Approximate values from a learned model

## Ir2OsMo [Cmcm], Mo_Ir–Ir_Mo double antisite, charge: 0
ML-DFT-r2SCAN results
formation energy of a pair of neighbouring anti-site defects: 1.14 eV

## MnMg2Ca2AsN6 [C2/c]
ML-DD-r²SCANH with spin-orbit coupling results
estimated Eg: 1.78 eV

## aluminum [P63/mmc], dilute Sb dopant
ML-DFT-r2SCAN results
solution energy referenced to the solute's elemental chemical potential: 1.34 eV

## SnBe3Lu4K4Se12 [I-42m]
ML-r²SCAN+rVV10 results
enthalpy of formation: -1.53 eV per atom

## Ge3N4 [P63/m], Mn on Ge's site
ML-DFT-r2SCAN results
remark: further charges may be stable
acceptor level (0/-) above Ev: 2.23 eV

## Ir2Cu3Hf2Y2O6 [P63mc]
ML-DFT-r2SCAN results
estimated Eg: 0.00 eV

## C15H11NO3S [P-1]
ML-DFT-r2SCAN results
remark: without LO-TO splitting
highest phonon wavenumber at q = 0 (without LO–TO splitting): 3171 1/cm

## hexagonal ZnO(0001)B/tetragonal SrZnF4(112)
ML-r²SCAN+rVV10 with HSE06 band edges results
valence band step from SrZnF4 to ZnO: 2.80 eV

## Y2MgO4 [C2/c]
ML-DFT-r2SCAN results
remark: without LO-TO splitting
highest phonon wavenumber at q = 0 (without LO–TO splitting): 647 1/cm

## Ti(0001)/monolayer MoTe2 contact
ML-r²SCAN+rVV10 results
ideal work of separation (unrelaxed): 1.61 J/m²

## Bi3SbS6 [R3m]
ML-DFT-r2SCAN results
optical permittivity ε_opt: 13.0

## Hf2Mn6NbNi4Ge3 [P-4]
ML-DFT-r2SCAN results
rigidity modulus: 69 GPa

## KN3 [I4/mcm], K vacancy, in the growth that favours it most
ML-r²SCAN with HSE06 band edges results
remark: further charges may be stable
defect formation energy at mid-gap: 0.61 eV

## C3H6LiO7P [P-1]
ML-r²SCAN+rVV10 results
estimated Eg: 4.06 eV

## Ge2SSe [R3m], Sb on Ge's site
ML-DD-RSH-CAM results
remark: further charges may be stable
acceptor level (0/-) above Ev: 0.47 eV

## HfO2(001) [Pbca] on a monoclinic Gd3BiO3(20-1) substrate
ML-r²SCAN+rVV10 results
remark: this method failed a lab check
work per unit area to separate the interface into two free surfaces: 1.62 J/m²